Calculated results with some random noise added

* monoclinic zirconia, Cl substituting for O next to Sr substituting for Zr: approximate HSE06 (remark: the host may rearrange around Cl_O(+3); the host may rearrange around Sr_Zr(+2)) pair binding energy for Fermi level at the host's own trapped hole's level (energy released on pairing) 0.48 eV
* theta-alumina, N substituting for O next to Si substituting for Al: approximate HSE06 pair binding energy for Fermi level at the valence band maximum (energy released on pairing) -1.46 eV
* zinc oxide, In substituting for Zn next to an O vacancy: approximate HSE06 pair binding energy for ($\mathrm{In_{Zn}}$–$\mathrm{V_{O}}$) (q = +3) formed from $\mathrm{In_{Zn}}$ (q = +1) + $\mathrm{V_{O}}$ (q = +2) (energy released on pairing) -1.23 eV
* aluminum nitride, Zr substituting for Al next to a N vacancy: approximate HSE06 pair binding energy for ($\mathrm{Zr_{Al}}$–$\mathrm{V_{N}}$) (q = +2) formed from $\mathrm{Zr_{Al}}$ (q = +1) + $\mathrm{V_{N}}$ (q = +1) (energy released on pairing) -0.17 eV